compound, space group, case, method, remark, result
Gd2MgHfO6, Ibca, -, ML-HSE, -, estimated bandgap 5.44 eV
NbIr(100) [P4/mmm]/Ag2SiO3(011) [P212121] interface, -, -, ML-r2SCAN+rVV10 with HSE06 band edges, this method failed a lab check, Schottky barrier Φ_n 0.21 eV
ML WSSe (Se side down) contacted by graphite, -, -, ML-r2SCAN+rVV10, -, unrelaxed W_sep 0.33 J m-2
ScNi/SiGe(001), -, -, ML-r²SCAN, -, interface energy -0.54 J m-2
MnZn2Cu5Pd10S3, I-4m2, "neutral Zn vacancy, Zn-rich", ML-r²SCAN, -, defect formation enthalpy ΔH_f 2.18 eV
NiPa2O6, P-31m, (0001) surface, ML-r2SCAN+U, -, surface energy per unit area 0.81 J m-2
MoTc2V, Fm-3m, -, ML-r²SCAN, -, plasma energy 6.46 eV
As4O12SnZn, C2/c, -, ML-r²SCAN, -, bulk modulus K 51.5 GPa